Surrogate-model predictions

Crystal; Space group; Case; Functional; Remark; Result
Ga1 N1; -; Sn–Cr defect pair (Sn_Ga–Cr_i); ML-predicted HSE06 hybrid DFT; -; complex binding energy for Sn_Ga^+ + Cr_i^0 → (Sn_Ga–Cr_i)^+ (positive means attraction) 0.15 eV
Hf1 O2; Pca2_1, #29; Si–W defect pair (Si_Hf–W_Hf); ML-HSE06 hybrid DFT; -; complex binding energy for Si_Hf^0 + W_Hf^+ → (Si_Hf–W_Hf)^+ (positive means attraction) 0.45 eV
h-BN; P6_3/mmc, #194; Ta–C defect pair (Ta_B–C_i); estimated HSE06 hybrid DFT; -; complex binding energy for Ta_B^0 + C_i^0 → (Ta_B–C_i)^0 (positive means attraction) 3.28 eV
4H-SiC; -; As–B defect pair (As_C–B_C); ML-predicted HSE06 hybrid DFT; -; complex binding energy for p-type limit, EF = Ev (positive means attraction) 0.27 eV
θ-Al2O3; C2/m; C on Al's site next to Mn on Al's site; surrogate HSE06 hybrid DFT; shallow levels aren't counted; E(3+/2+) - E_VBM 0.32 eV
Si; -; Mg–O defect pair (Mg_Si–O_i); ML-predicted HSE06 hybrid DFT; shallow levels aren't counted; E_CBM - E(0/−) 0.13 eV
Ge; -; Mg–Pd defect pair (Mg_Ge–Pd_Ge); estimated HSE06 hybrid DFT; -; complex binding energy for Mg_Ge^2- + Pd_Ge^0 → (Mg_Ge–Pd_Ge)^2- (positive means attraction) 0.62 eV
cubic BAs; F-43m, #216; Nb–Ti defect pair (Nb_B–Ti_B); ML-estimated HSE06 hybrid DFT; shallow levels aren't counted; E(+/0) - E_VBM 1.17 eV
MgO; Fm-3m; F on O's site next to La on Mg's site; ML-HSE06 hybrid DFT; -; complex binding energy for F_O^+ + La_Mg^+ + 2 e⁻ → (F_O–La_Mg)^0 (positive means attraction) 0.65 eV
alpha-quartz GeO2; P3121; Ti on Ge's site next to Zr on Ge's site; estimated HSE06 hybrid DFT; -; complex binding energy for neutral pair from neutral constituents (positive means attraction) 0.05 eV
hexagonal La2O3; -; vacancy–Na defect pair (V_O–Na_i); surrogate HSE06 hybrid DFT; shallow levels aren't counted; E(3+/2+) - E_VBM 3.58 eV
monoclinic ZrO2; -; Ca–Cu defect pair (Ca_Zr–Cu_Zr); estimated HSE06 hybrid DFT; -; complex binding energy for Ca_Zr^0 + Cu_Zr^0 → (Ca_Zr–Cu_Zr)^0 (positive means attraction) 1.13 eV
Al1 N1; -; C–Cl defect pair (C_Al–Cl_i); estimated HSE06 hybrid DFT; -; complex binding energy for C_Al^+ + Cl_i^0 → (C_Al–Cl_i)^+ (positive means attraction) 2.07 eV
HfZrO4; Pc; vacancy of O next to interstitial Co, an ordered alloy; ML-predicted HSE06 hybrid DFT; -; complex binding energy for V_O^0 + Co_i^0 → (V_O–Co_i)^0 (positive means attraction) 0.93 eV
α-quartz SiO2; P3221; Sr on Si's site next to interstitial K; ML-HSE06 hybrid DFT; shallow levels aren't counted; E(+/0) - E_VBM 1.87 eV
α-SnO; P4/nmm, #129; Ag–Mn defect pair (Ag_Sn–Mn_i); ML-HSE06 hybrid DFT; shallow levels aren't counted; E_CBM - E(2+/+) 0.21 eV